ML estimates for real and hypothetical materials (not calculations):

Calculations on the (100) surface of Al4PdLa (F-43m, no. 216) with ML-DFT (r2SCAN) yield a work function of 3.8 eV. Calculations on the (211) surface of Y4Pt7Ga6 (Im-3m) with ML-DFT (r2SCAN) yield a work function of 3.7 eV. With ML-r2SCAN+D4, we obtain for the (011) surface of Cu15InZr3 (Ama2, no. 40) a work function of 4.4 eV. Calculations on the (021) surface of La2Pt4Zr3 (Cmce) with ML-DFT (r2SCAN) yield a work function of 3.1 eV. Calculations on the (041) surface of Mg2Ag3Ga2 (Pmmm) with ML-DFT (r2SCAN) yield a work function of 4.1 eV. Calculations on the (051) surface of Pt2V (Immm, no. 71) with ML-DFT (r2SCAN) yield a work function of 5.0 eV. With ML-DFT (r2SCAN), we obtain for the (20-21) surface of Cu2GeSb (P-6m2, no. 187) a work function of 4.6 eV. With ML-DFT (r2SCAN), we obtain for the (112) surface of Au4RhTh2Sb2 (I4/mmm, no. 139) a work function of 4.1 eV.